Crystal, Space group, System, Theory, Remark, Result
NiLi₅F₈, Cmmm, -, ML-GW (G0W0 from r2SCAN), -, predicted band gap 3.97 eV
ScRbBaSe₃, Cmcm, "interstitial Rb (Rbᵢ) diffusion, ion charge: 1, path: the easiest", ML-HSE06 on a learned potential's paths, -, migration barrier 0.23 eV
AlKO₂, R3̄m, -, ML-r²SCAN, -, mean lattice thermal conductivity with one isotope of each element at 300 K by the Boltzmann equation in r2SCAN 17.6 W/(m K)
ZrCu₃Se₃, P4/nmm, -, ML-r²SCAN, -, phonon-limited resistivity at 300 K 72 μΩ cm
Ag2AlBS4, I-4, -, ML-r²SCAN, -, electronic permittivity 6.13
ScAl7Ga7N15, R3c, at 300 K, ML-r²SCAN, -, isotopically pure lattice thermal conductivity 87 W/(m K)
ordered Li₁.₅K₀.₅O, C2/m, -, ML-r2SCAN+rVV10, -, hole mass 3.7 m_e
ordered CuGaTe₀.₅S₁.₅, C2, "F_Te, under the most favorable growth conditions for the defect", ML-r2SCAN with HSE06 band edges, further charges may be stable, formation energy with Fermi level in mid gap 1.40 eV
amorphous As40Te49Se11, -, -, ML-r2SCAN+rVV10, a learned potential made the glass, formation energy 0.10 eV/atom
"interface of Ga₀.₇₅In₀.₂₅As with Al₀.₆₂₅Ga₀.₃₇₅As₀.₅₆₂₅Sb₀.₄₃₇₅, coherently strained to (001)-oriented AlAs₀.₅₅Sb₀.₄₅", -, -, ML-HSE06 + SOC, this method failed a lab check, electron barrier from the first layer into the second 0.92 eV
HfO₂, P4₂/mnm, Nb_Hf, ML-r2SCAN with HSE06 band edges, further charges may be stable, transition level above valence band (0/-1) 4.36 eV
"interface of BaSnO₃ with KNbO₃, coherently strained to (001)-oriented CaSnO₃", -, -, an ML model of a dielectric-dependent hybrid + SOC, this method failed a lab check, electron barrier from the first layer into the second -0.24 eV
a-CoNb (atomic ratio Co:Nb = 78:22), -, -, ML-r²SCAN, a learned potential made the glass, formation energy 0.08 eV/atom
Sm₅CsTe₈, C2/m, Ba_Cs, "an ML model of the study of a defect (r2SCAN+rVV10, against HSE06's band edges)", further charges may be stable, "defect's formation energy in mid-gap, under the growth that favours it -0.06 eV"
TiMnCa₄O₈, Cmmm, -, ML-r2SCAN+U, -, mean electron mass 0.87 m_e
Pb₂SiTeSe₂ (101̄2), P3m1, -, ML-r2SCAN+rVV10, -, surface energy 0.34 J/m2